Estimated by a model fitted to DFT

Formula  Space group  Case  Functional  Result
θ-Al2O3  -  single As atom replacing O and B on the Al sublattice on neighbouring sites  ML-estimated HSE06  neutral complex dissociation energy 1.18 eV
quartz (SiO2)  P3221  interstitial F next to interstitial N  ML-HSE06  pair binding energy (F_i(-1) + N_i(+1) → F_i–N_i(0)) 2.6 eV